Properties predicted by machine learning

At the ML-r2SCAN level, Ru3Pt on amorphous Al2O3 with 4.5 O/nm² between them (remark: a learned potential made the glass; this method failed a lab check) shows an effective work function (EWF) of 5.68 eV.

At the ML-r2SCAN level, crystalline Sc$_3$HfN$_4$ deposited on a-HfO$_2$, with 2 O/nm² at the interface (remark: a learned potential made the glass; this method failed a lab check) shows an effective work function (EWF) of 4.21 eV.

According to ML-r2SCAN, NiPd deposited on a-ZrO$_2$ (remark: a learned potential made the glass; this method failed a lab check) has an effective work function (EWF) of 4.65 eV.

According to ML-r2SCAN, crystalline PtTa deposited on a-ZrO$_2$, with 7 O/nm² at the interface (remark: a learned potential made the glass; this method failed a lab check) has an effective work function (EWF) of 4.56 eV.

At the ML-r2SCAN level, Ru$_3$V deposited on a-ZrO$_2$ (remark: a learned potential made the glass; this method failed a lab check) shows an effective work function (EWF) of 4.32 eV.

According to ML-r2SCAN, Tc$_3$Sc deposited on a-HfO$_2$ (remark: a learned potential made the glass; this method failed a lab check) has an effective work function (EWF) of 3.65 eV.

At the ML-r2SCAN level, crystalline Hf$_3$Au deposited on a-SiO$_2$ (remark: a learned potential made the glass; this method failed a lab check) shows an effective work function (EWF) of 3.78 eV.

According to ML-r2SCAN, Hf$_3$Lu deposited on a-Al$_2$O$_3$ (remark: a learned potential made the glass; this method failed a lab check) has an effective work function (EWF) of 3.53 eV.